Machine-learning estimates, not calculations

{"compound": "4H-SiC", "system": "C_i-Li_i complex", "method": "ML-HSE06", "remark": "shallow levels aren't counted", "transition level above valence band (+3/+2) [eV]": 0.21}
{"compound": "rutile TiO2", "system": "Be interstitial next to an extra, interstitial C atom", "method": "ML-HSE06", "binding energy (positive if they attract) (Be_i(+1) + C_i(-1) → Be_i–C_i(0)) [eV]": 0.67}
{"compound": "HfO2", "space_group": "Pca21", "system": "substitutional Fe on the Hf site next to a single Ti atom replacing Hf", "method": "surrogate HSE06", "remark": "shallow levels aren't counted", "transition level for -1/-2 relative to the VBM [eV]": 3.35}
{"compound": "InGaZnO4", "space_group": "P2/m", "system": "Ta_In-Ta_Zn pair, an ordered alloy", "method": "estimated HSE06", "Fermi-level-dependent binding energy at the conduction band's bottom [eV]": -0.32}